Values estimated by a neural network for possibly hypothetical materials (not first-principles results).

Formula  Space group  Theory  Result
Nb-Ir compound NbIr2  P6/mmm  ML-r²SCAN  direction-averaged coefficient of linear thermal expansion (CLTE) at 300 K 7.0 ppm/K
AlZnAs3Se4  R3c  ML-r2SCAN, quasi-harmonic to first order  direction-averaged linear expansion coefficient α_L(300 K) computed with the r2SCAN functional 10.2 ppm/K
Nb4N3  I4/mmm  ML-r²SCAN  direction-averaged coefficient of linear thermal expansion (CLTE) at 300 K 6.0 ppm/K
AgSi2  Fm-3m  ML-r2SCAN, quasi-harmonic to first order  direction-averaged linear expansion coefficient α_L(300 K) computed with the r2SCAN functional 14.8 ppm/K
molybdenum telluride MoTe  P-1  ML-r2SCAN, quasi-harmonic to first order  direction-averaged linear expansion coefficient α_L(300 K) computed with the r2SCAN functional 11.9 ppm/K
Na3La4V2P3O16  P-1  ML-r²SCAN  direction-averaged coefficient of linear thermal expansion (CLTE) at 300 K 12.3 ppm/K
PrGeAs  Cmcm  ML-r2SCAN+rVV10, quasi-harmonic to first order  direction-averaged linear expansion coefficient α_L(300 K) computed with the r2SCAN functional 12.0 ppm/K
La2ZrS5  I41md  ML-r²SCAN  direction-averaged coefficient of linear thermal expansion (CLTE) at 300 K 11.8 ppm/K